Within ML-HSE06+SOC, the interface of InGaSb (In content 50%) with AlSb grown on InAs(001) (remark: this method failed a lab check) is found to have an E$_v$(In$_{0.5}$Ga$_{0.5}$Sb) - E$_v$(AlSb) of 0.60 eV.